# Surrogate-model predictions for materials that may not exist (not first-principles results)

| compound | space group | system | functional | remark | result |
|---|---|---|---|---|---|
| monoclinic Sn(OH)Cl (tin(II) hydroxychloride) | C2/m | (001) surface | ML-r2SCAN+rVV10 | - | valence band maximum below the vacuum level 6.05 eV |
| triclinic Cd16ReSi15N32 (1-11) | P1 | - | ML-r2SCAN meta-GGA | - | surface energy 1.50 J m⁻² |
| C14H10O5 | C2/c | (010) surface | ML-r2SCAN+rVV10 | - | surface energy 0.15 J m⁻² |
| rhombohedral Ca4TiSn3O12 (11-20) | R-3 | - | ML-r2SCAN meta-GGA | - | surface energy 1.28 J m⁻² |
| amorphous Hf53Si34Mo13 oxide | - | - | ML-r2SCAN+rVV10 | a learned potential made the glass | formation energy per atom -3.24 eV/atom |
| In0.5Ga0.5Sb/In0.8125Al0.0625Ga0.125As, (001) orientation, at the in-plane lattice constant of InAs0.625P0.375 | - | - | ML-HSE06 with spin–orbit coupling | this method failed a lab check | ΔE_v (In0.5Ga0.5Sb relative to In0.8125Al0.0625Ga0.125As) 0.90 eV |
| Hg2SiS4 | I-42m | - | ML-r2SCAN meta-GGA | - | mean κ_lat at 300 K with no phonon–isotope scattering (r2SCAN phonon BTE) 0.70 W m-1 K-1 |
| amorphous Si73Co18Ba9 oxynitride with 85% N | - | - | ML-r2SCAN+rVV10 | a learned potential made the glass | formation energy per atom -1.27 eV/atom |